Within ML-r2SCAN+rVV10, a-Ta0.38Zr0.33Ba0.29O1.9 (remark: a learned potential made the glass) is found to have a formation energy per atom of -3.38 eV/atom.
a-Hf0.62W0.38O2.38 was studied in ML-r2SCAN+rVV10 (remark: a learned potential made the glass), where its formation energy per atom equals -3.04 eV/atom.
Within ML-r2SCAN+rVV10, amorphous niobium silicon oxynitride (Si/(Nb+Si) = 0.27, N/(N+O) = 0.11) (remark: a learned potential made the glass) is found to have a formation energy per atom of -2.68 eV/atom.
amorphous Y0.72Cu0.28 alloy was studied in ML-r2SCAN (remark: a learned potential made the glass), where its formation energy per atom equals -0.03 eV/atom.
Within ML-r2SCAN+rVV10, a-Si0.77Li0.13P0.1O1.86 (remark: a learned potential made the glass) is found to have a formation energy per atom of -2.86 eV/atom.
amorphous W73Co27 oxynitride with 12% N was studied in ML-r2SCAN+rVV10 (remark: a learned potential made the glass), where its formation energy per atom equals -2.04 eV/atom.
Within ML-r2SCAN+rVV10, amorphous Ga18As5Te77 (remark: a learned potential made the glass) is found to have a formation energy per atom of -0.07 eV/atom.
amorphous silicon barium oxynitride (Ba/(Si+Ba) = 0.33, N/(N+O) = 0.3) was studied in ML-r2SCAN+rVV10 (remark: a learned potential made the glass), where its formation energy per atom equals -2.53 eV/atom.